Estimates, from a fitted model

For each compound: ML-estimated band gap [eV]; ML-estimated nanoindentation hardness [gigapascals]; ML-estimated polycrystalline shear modulus [GPa]; ML-estimated thermal conductivity [W/(m K)]; ML-estimated elastic modulus [gigapascals]
Hf0.1Zr0.9O2 | 5.23 11.0 95 4.56 244
BiTe0.5Se0.5Br (space group P63mc) | 0.79 0.87 10.7 0.59 28.3
Ag0.25Cu0.75InTe2 | 0.93 1.66 18.1 1.90 48.4
Ge0.02Sn0.98Te | 0.22 0.56 21.0 2.77 59
SnN | 0.94 7.5 64 32.0 155
ZnLuCsTe3 | 1.77 1.45 12.9 0.82 32.6
K2In3CsSe6 | 2.52 1.02 10.8 0.90 28.0
EuAl2Se4 | 2.78 2.20 21.1 1.47 52
ScCr0.4Fe0.6O3 | 1.88 10.8 85 5.5 226
Li3Cu2AgS6 | 1.35 1.78 20.0 1.36 52
LiNb2InI2O12 | 3.45 4.85 34.2 1.15 86
La3PS5Cl2 | 3.23 2.43 22.8 1.14 59
Mg0.9Zn0.1Te | 3.25 1.15 13.1 3.65 34.8
As4Ba9S15 | 2.72 1.47 16.9 1.02 43.1
CsI0.97Br0.03O2F2 | 4.16 1.07 8.2 0.488 21.7
SbTl3Se3 | 1.26 0.58 6.4 0.318 17.3
HoIO | 4.53 3.14 25.3 3.09 61
Sr2Ni0.5Zn0.5TeO6 (space group C2/m, No. 12) | 3.86 7.1 49.9 2.05 129
LiGd(Te2O5)2 (space group P42/nbc, No. 133) | 3.92 3.61 26.9 1.14 65
Be2SbP3 | 1.17 8.4 59 17.7 141
Cs4Hg0.97Sn0.03HSe4O0.5 | 1.72 0.86 6.7 0.351 17.4
EuSnSe4Hg | 1.79 1.41 15.6 0.65 40.2
Ca2GdIn0.2Al0.8Te5 | 1.53 2.03 17.8 0.80 44.2
RbIn5O8 | 3.09 7.1 52 5.8 137
Tl2Pd3SeS5 | 1.23 1.34 15.8 1.37 40.9
K3Ag8S6 | 1.31 0.54 14.3 0.481 37.5
Ti2SN2 (space group P-3m1, No. 164) | 1.58 8.2 90 9.0 229
TlBi3S5 | 0.91 0.85 19.3 0.66 46.8
La8P2S15 | 2.64 3.07 29.5 1.09 75
BaEr1.8Ho0.2Se4 | 2.13 2.61 29.0 1.19 72
CsNaBr2 | 6.57 0.196 8.1 0.72 20.6
Ba3YHo2NbO10 | 3.96 7.1 69 1.52 173